Crystal & Symmetry & Case & Method & Remark & Result \\
\hline
CdGeP2 & I-42d, #122 & cobalt replacing cadmium & ML-DD-RSH-CAM & further charges may be stable & acceptor ionization energy (0/−) 1.25 eV \\
Y4AgSe2S & P2/m, #10 & - & ML-DFT-r2SCAN & - & ω_p 2.98 eV \\
LaNiAl11(110) & C2/m, #12 & - & ML-DFT-r2SCAN & - & specific surface energy 1.03 J m⁻² \\
Pd5Al3P2(110) & P4/mbm, #127 & - & ML-DFT-r2SCAN & - & specific surface energy 1.02 J m⁻² \\
Pt3Se4 & P63/m & - & ML-r2SCAN+rVV10 & - & bulk modulus B 67 GPa \\
BiCa on a HfO2 substrate & - & - & ML-DFT-r2SCAN & a learned potential made the glass & unrelaxed W_ad 2.01 J m⁻² \\
Ca2SnO4 & Pbam, #55 & silver replacing calcium & ML-DD-RSH-CAM & further charges may be stable & acceptor ionization energy (0/−) 3.07 eV \\
Gd2V2O7 & Fd-3m, #227 & - & ML-DFT-r2SCAN & - & G-modulus 93 GPa \\
CuGa2/CdSe(000-1) stack & - & - & ML-DFT-r2SCAN & - & interfacial energy γ 0.43 J m⁻² \\
HfSi2/CdSe(000-1) stack & - & - & ML-DFT-r2SCAN & - & interfacial energy γ -0.43 J m⁻² \\
Na7O2(PO4) & Cc, #9 & (13-3) facet & ML-DFT-r2SCAN & - & ionisation energy 2.82 eV \\
melt-quenched amorphous Si21B19.4O36.3N23.2 & - & - & ML-DFT-r2SCAN & a learned potential made the glass & DC dielectric constant 4.70 \\
KTl2OsBr8 & P21/c & - & ML-DFT-HSE06 & - & predicted E_gap 0.96 eV \\
film of Pnma SnS(100) on P42/mnm SnO2(101) & - & - & ML-r2SCAN+rVV10 & this method failed a lab check & ideal work of separation (W_sep) 0.75 J m⁻² \\
I4/mmm Pt2Si(101) on P-4m2 AlInP2(100) [zincblende (110)] & - & - & ML-r2SCAN+rVV10 with HSE06 band edges & this method failed a lab check & electron injection barrier 1.16 eV \\
melt-quenched amorphous Ge-Y-Ti-O (cation ratio Ge:Y:Ti = 54:27:19) & - & - & ML-r2SCAN+rVV10 & a learned potential made the glass & Young modulus 87 GPa \\